Surrogate-model predictions

Q: What does estimated HSE give for a vacancy–cobalt defect pair (Vac_O–Co_i) in α-aluminum(III) oxide in R-3c, no. 167 (remark: shallow levels aren't counted)?
A: The trap level Et − Ev (+1/+2) is 3.72 eV.

Task: estimate the ML-estimated HSE result for interstitial Be next to interstitial Li in monoclinic HfO2 in P21/c (remark: shallow levels aren't counted).
Answer: trap level Et − Ev (-1/+1) 5.15 eV

Task: estimate the ML-estimated HSE result for Be on B's site next to La on B's site in BN in F-43m (remark: shallow levels aren't counted).
Answer: trap level Et − Ev (0/+1) 0.79 eV

Q: What does surrogate HSE give for a defect pair of substitutional gallium on the silicon site and interstitial vanadium in 4H-carborundum in P6_3mc, no. 186 (remark: shallow levels aren't counted)?
A: The trap level Et − Ev (+1/+2) is 1.06 eV.

Task: estimate the ML-estimated HSE result for a vacancy–fluorine defect pair (Vac_N–F_i) in wurtzite gallium mononitride in P6_3mc, no. 186 (remark: shallow levels aren't counted).
Answer: trap level Et − Ev (0/+2) 1.19 eV

Q: What does ML-predicted HSE give for a vacancy of C next to interstitial Cr in C in Fd-3m (remark: shallow levels aren't counted)?
A: The trap level Et − Ev (0/+1) is 1.67 eV.